At the ML-r2SCAN+U level, rhombohedral CoNi₃O₇ in R3̄ shows a lattice contribution to the static dielectric constant of 2.93.